Machine-learning estimates, not calculations

Task: estimate the estimated r²SCAN+rVV10 result for P4₁32 Ta₃Al₂C(110) with a Pm3̄n W(110) overlayer.
Answer: ideal work of separation (W_sep) 5.54 J/m2

Q: What does estimated r²SCAN+rVV10 give for Pbcn FeAl₃Si₂(001) with a Pm3̄m YZn(110) overlayer?
A: The ideal work of separation (W_sep) is 3.11 J/m2.

Task: estimate the estimated r²SCAN+rVV10 result for P2₁3 RuGe(100) with a P6₃/mmc Be(101̄0) overlayer (remark: this method failed a lab check: work of separation).
Answer: ideal work of separation (W_sep) 3.64 J/m2

Q: What does estimated r²SCAN+rVV10 give for P6₃/m Ti₃Se₄(101̄0) with a C2/m NbTe₂(201̄) overlayer?
A: The ideal work of separation (W_sep) is 1.12 J/m2.